| Compound | Space group | Method | Electronic permittivity |
|---|---|---|---|
| Mg3BeSe4 | I-42m, #121 | ML-HSEsol | 4.59 |